# Output of a DFT surrogate for possibly hypothetical materials (not first-principles results)

With ML-r2SCAN with HSE06 band edges, we obtain for N-site S in SrSi6N8 (space group Imm2, No. 44) (remark: further charges may be stable) a (+1/0) CTL above the VBM of 3.78 eV.
With ML-r²SCAN, we obtain for the (1 0 -1) face of Bi3InNb4O16 (bismuth indium niobium oxide) (space group P1, No. 1) a γ_surf of 0.78 J m-2.
With ML-r2SCAN on a learned potential's paths, we obtain for V_{In} migration in Y4In2NiRu intermetallic (space group Pnnm, No. 58) (path: the easiest) a migration energy barrier of 1.17 eV.
With ML-r2SCAN+rVV10, we obtain for the (0 1 1) PbSeO4 surface (space group P2_1/c, No. 14) a VBM depth below vacuum of 7.65 eV.
Calculations on AgZn2InTe4 (silver zinc indium telluride) (space group I-4, No. 82) (temperature: 300) with ML-r²SCAN yield an isotope-pure κph at room temperature, averaged over directions (BTE, r2SCAN) of 3.9 W/mK.
With ML-PBEsol + spin-orbit coupling, we obtain for MgBa3 (space group Pm-3m) an intrinsic resistivity at 300 K of 75 μΩ·cm.
With an ML model of the study of a defect (r2SCAN+rVV10, against HSE06's band edges), we obtain for In on Cd's site in HgCd2Te3 (space group Cc) (remark: further charges may be stable) an E_form (mid-gap Fermi level, growth conditions favoring the defect) of -0.07 eV.
With ML-r2SCAN with HSE06 band edges, we obtain for the Cr3Ga/CdZnTe2(001) metal-semiconductor junction (remark: this method failed a lab check) an Ec − EF at the interface of 0.77 eV.
Calculations on La8Lu7ScTi7O38 (space group C2, No. 5) with ML-r²SCAN yield a bulk modulus of 165 GPa.
Calculations on an a-Pr0.6Al0.4O1.5/4H-SiC gate stack with ML-r2SCAN with hybrid band edges (remark: a learned potential made the glass; this method failed a lab check; 4f levels left out) yield a ΔEc (Pr0.6Al0.4O1.5 minus 4H-SiC) of 0.58 eV.
With ML-r²SCAN, we obtain for Al2F7 (aluminum fluoride) (space group R3m, No. 160) (absolute temperature 300 K) a κ_lat without phonon-isotope scattering of 5.9 W/mK.
With ML-r²SCAN, we obtain for amorphous SiO2/HfO2 with an oxide layer of 75% Po and 25% Ba (remark: a learned potential made the glass; this method failed a lab check; the HfO2 is largely crystalline) a ΔVt of -1.049 V.
With ML-HSE06, we obtain for SPuCl6 (space group C2/m, No. 12) a predicted VBM–CBM gap of 2.10 eV.
Calculations on the CaZr0.75Sn0.25O3/Ba0.5Sr0.5HfO3 interface, pseudomorphic on SrTiO3(001) with an ML model of a dielectric-dependent hybrid + spin-orbit coupling (remark: this method failed a lab check) yield a VBM of CaZr0.75Sn0.25O3 relative to Ba0.5Sr0.5HfO3 of -0.09 eV.
Calculations on the (0 1 0) LiAsO3 surface (space group Pbcn, No. 60) with ML-r²SCAN yield a VBM depth below vacuum of 7.96 eV.
Calculations on the Sr0.5Ca0.5Zr0.75Hf0.25O3/LaGaO3 interface, pseudomorphic on BaTiO3(001) with an ML model of a dielectric-dependent hybrid + spin-orbit coupling (remark: this method failed a lab check) yield a VBM of Sr0.5Ca0.5Zr0.75Hf0.25O3 relative to LaGaO3 of -0.50 eV.
Calculations on the (0 1 1) face of ZrSn2O6 (zirconium tin oxide) (space group C2/c, No. 15) (from the bulk band edges) with ML-HSE06 yield a VBM depth below vacuum of 8.65 eV.
With an ML model of the study of adsorption in HSE06+D4 (starting from r2SCAN's structures), we obtain for the (1 1 0) face of Nb5Se4 (niobium selenide) (space group I4/m, No. 87) a N2 adsorption energy (HSE06+D4) of 0.02 eV.
Calculations on Na6VBr8 (sodium vanadium bromide) (space group Fm-3m, No. 225) with ML-r2SCAN+U+rVV10 and HSE06 yield a static dielectric constant κ of 5.53.
Calculations on RbMnF3(110) [Pm-3m] on Ge(110) [Fd-3m] with ML-r2SCAN+rVV10 with HSE06 band edges yield a VBM of RbMnF3 relative to Ge of -3.30 eV.
Calculations on Pnma SrGd2O4(001) on Pbam Ru5Si3(010) with ML-r2SCAN+rVV10 (remark: this method failed a lab check) yield a work of separation of 1.72 J m-2.
With ML-r²SCAN, we obtain for Y3Se4 (yttrium selenide) (space group C2/m, No. 12) a Drude plasma energy ħΩ_p of 3.06 eV.
Calculations on HfMgPd6 intermetallic (space group R3m, No. 160) with ML-r²SCAN yield a predicted VBM–CBM gap of 0.00 eV.
Calculations on amorphous Al45Ga38La17 oxide with ML-r²SCAN (remark: a learned potential made the glass) yield an energy of formation (E_form) of -2.92 eV/atom.